Estimated by a model fitted to DFT

{"formula": "Ir(001) on BaO-ended BaSnO3(001) (cubic perovskite structure)", "xc": "ML-r2SCAN+rVV10", "remark": "this method failed a lab check: a work of adhesion's change between two substrates", "interfacial work of separation [J/m^2]": 1}
{"formula": "MgCu2-type HfMo2(110) grown on cubic ErAuSn(110)", "xc": "ML-r2SCAN+rVV10", "remark": "this method failed a lab check: work of separation", "interfacial work of separation [J/m^2]": 3.2}
{"formula": "tetragonal Ta2Se(001) grown on hexagonal Tm(10-10)", "xc": "ML-r2SCAN+rVV10", "interfacial work of separation [J/m^2]": 1.7}
{"formula": "orthorhombic BaZnOS(010) grown on hexagonal SrAgP(10-12)", "xc": "ML-r2SCAN+rVV10", "interfacial work of separation [J/m^2]": 0.6}
{"formula": "cubic TiNiSn(110) grown on orthorhombic YAlO3(100)", "xc": "ML-r2SCAN+rVV10", "interfacial work of separation [J/m^2]": 1.7}
{"formula": "P6/mmm HfB2(11-20) on Pbam Ti9Se2(010)", "xc": "ML-r2SCAN+rVV10", "interfacial work of separation [J/m^2]": 3}
{"formula": "face-centered cubic Pt(111) grown on trigonal CaO2H2(0001)", "xc": "ML-r2SCAN+rVV10", "remark": "this method failed a lab check: work of separation", "interfacial work of separation [J/m^2]": 0.6}
{"formula": "CsCl-type TiRe(100) grown on orthorhombic AlGaN2(010) [wurtzite (10-10)]", "xc": "ML-r2SCAN+rVV10", "remark": "this method failed a lab check: work of separation", "interfacial work of separation [J/m^2]": 3.1}